Approximate values from a learned model for known or invented materials (not first-principles results):

- W42Ta33Si25 metallic glass: ML-DFT-r2SCAN (remark: a learned potential made the glass) energy of formation 0.00 eV/atom
- a-(HfO2)0.791(B2O3)0.07(SrO)0.139: ML-r²SCAN+rVV10 (remark: a learned potential made the glass) energy of formation -3.58 eV/atom
- amorphous 89.6HfO<sub>2</sub>·4.2K<sub>2</sub>O·6.2ZnO: ML-r²SCAN+rVV10 (remark: a learned potential made the glass) energy of formation -3.59 eV/atom
- amorphous Co63B30Si7: ML-DFT-r2SCAN (remark: a learned potential made the glass) energy of formation -0.06 eV/atom
- a-(TeO2)0.795(Nb2O5)0.205: ML-r²SCAN+rVV10 (remark: a learned potential made the glass) energy of formation -1.74 eV/atom
- Co76Hf15Ta9 metallic glass: ML-DFT-r2SCAN (remark: a learned potential made the glass) energy of formation -0.02 eV/atom
- a-(Al2O3)0.562(MgO)0.406(SiO2)0.031: ML-r²SCAN+rVV10 (remark: a learned potential made the glass) energy of formation -3.16 eV/atom
- Fe57Co21P13C9 metallic glass: ML-DFT-r2SCAN (remark: a learned potential made the glass) energy of formation 0.03 eV/atom
- amorphous O67H22N11 at 2.428 g/cm³: ML-r²SCAN+rVV10 (remark: a learned potential made the glass) energy of formation -0.60 eV/atom
- a-La8C92 (mass density 3.483 g cm⁻³): ML-r²SCAN+rVV10 (remark: a learned potential made the glass) energy of formation 0.53 eV/atom
- amorphous In92Mg8 oxynitride with 15% N: ML-r²SCAN+rVV10 (remark: a learned potential made the glass) energy of formation -1.62 eV/atom
- amorphous In17Sn4Se79: ML-r²SCAN+rVV10 (remark: a learned potential made the glass) energy of formation -0.22 eV/atom
- amorphous Sb27Ge13Se33Te27: ML-r²SCAN+rVV10 (remark: a learned potential made the glass) energy of formation -0.09 eV/atom
- amorphous Al93Sc7 oxide: ML-r²SCAN+rVV10 (remark: a learned potential made the glass) energy of formation -3.27 eV/atom
- a-Ge11Sb28Se61: ML-r²SCAN+rVV10 (remark: a learned potential made the glass) energy of formation -0.19 eV/atom
- a-(HfO2)0.69(WO3)0.31: ML-r²SCAN+rVV10 (remark: a learned potential made the glass) energy of formation -3.15 eV/atom
- a-(In2O3)0.25(Nb2O5)0.221(MgO)0.279(SnO2)0.25: ML-r²SCAN+rVV10 (remark: a learned potential made the glass) energy of formation -2.36 eV/atom
- a-Al0.91Ta0.09O0.73N0.573: ML-r²SCAN+rVV10 (remark: a learned potential made the glass) energy of formation -2.33 eV/atom
- Ni91B9 metallic glass: ML-DFT-r2SCAN (remark: a learned potential made the glass) energy of formation 0.08 eV/atom
- a-Ag12Ge26Sb27Te35: ML-r²SCAN+rVV10 (remark: a learned potential made the glass) energy of formation 0.08 eV/atom
- a-(SiO2)0.552(ZnO)0.299(Ga2O3)0.149: ML-r²SCAN+rVV10 (remark: a learned potential made the glass) energy of formation -2.42 eV/atom
- a-(SrO)0.372(TiO2)0.361(Nb2O5)0.093(GeO2)0.175: ML-r²SCAN+rVV10 (remark: a learned potential made the glass) energy of formation -3.02 eV/atom
- a-(TeO2)0.85(HfO2)0.15: ML-r²SCAN+rVV10 (remark: a learned potential made the glass) energy of formation -1.48 eV/atom
- a-(La2O3)0.617(TiO2)0.333(Nb2O5)0.05: ML-r²SCAN+rVV10 (remark: a learned potential made the glass) energy of formation -3.64 eV/atom
- a-(Al2O3)0.71(Ta2O5)0.159(BaO)0.131: ML-r²SCAN+rVV10 (remark: a learned potential made the glass) energy of formation -3.20 eV/atom
- a-(SiO2)0.694(B2O3)0.094(K2O)0.082(ZnO)0.129: ML-r²SCAN+rVV10 (remark: a learned potential made the glass) energy of formation -2.73 eV/atom
- amorphous Si92N8 at 2.512 g/cm³: ML-r²SCAN+rVV10 (remark: a learned potential made the glass) energy of formation 0.13 eV/atom
- a-Ta63As13Se24: ML-r²SCAN+rVV10 (remark: a learned potential made the glass) energy of formation -0.37 eV/atom
- a-Sb53Se7S40: ML-r²SCAN+rVV10 (remark: a learned potential made the glass) energy of formation -0.10 eV/atom
- a-ZnO0.335N0.444: ML-r²SCAN+rVV10 (remark: a learned potential made the glass) energy of formation -0.64 eV/atom
- amorphous Fe61Co21B13Al5: ML-DFT-r2SCAN (remark: a learned potential made the glass) energy of formation 0.02 eV/atom
- amorphous In90Mo10 oxide: ML-r²SCAN+rVV10 (remark: a learned potential made the glass) energy of formation -1.85 eV/atom